Formula	Symmetry	System	Method	Remark	IP [eV]
rhombohedral Ra₃Er₄O₉ (radium erbium oxide)	R-3	(20-25)-oriented surface	ML-DFT-r2SCAN	4f levels left out	3.82
monoclinic CaGa₂Se₂S₂	P2₁/c	(001)-oriented surface	ML-r2SCAN+rVV10	-	5.35
BiTaO5	Cc	(101) surface	ML-DFT-r2SCAN	-	6.94
HTiOF	Pna21	(110) surface	ML-DFT-r2SCAN	-	5.37
tetragonal barium cyanamide	-	(112)-oriented surface	ML-DFT-r2SCAN	-	3.83
Ag2BiScS4	P2/m	(210) surface	ML-DFT-r2SCAN	-	5.06
orthorhombic Nb₂Pd₃Se₈ (niobium palladium selenide)	Pbam	(110)-oriented surface	ML-r2SCAN+rVV10	-	5.44
tetragonal NaAcW₂O₈ (sodium actinium tungsten oxide)	I-42m	(001)-oriented surface	ML-r2SCAN+rVV10	-	7.56